Predictions of a model fitted to DFT for materials that may not exist (not first-principles results):

ML-r2SCAN predicts that amorphous SiO₂/HfO₂ with a mixed-oxide dipole layer (50% Gd, 50% Li) (remark: a learned potential made the glass; this method failed a lab check; the HfO2 is largely crystalline) has a threshold voltage shift of -0.703 V.